# A fitted model's guesses for materials that may not exist (not first-principles results)

With ML-r2SCAN+rVV10, we obtain for amorphous Pt94Bi6 oxide (remark: a learned potential made the glass) a modulus of elasticity of 77 GPa.

Calculations on iodine in platinum at 800 K with ML-r2SCAN yield a GB segregation free energy of -0.98 eV.

Calculations on LaNi₅P₃ (space group #63) with ML-r2SCAN (remark: without LO-TO splitting) yield an ω_max(Γ) of 429 cm^-1.

With ML-DD-RSH-CAM with spin-orbit coupling, we obtain for ordered Cd₀.₂₅Zn₀.₇₅S (space group #15) an estimated band gap of 3.57 eV.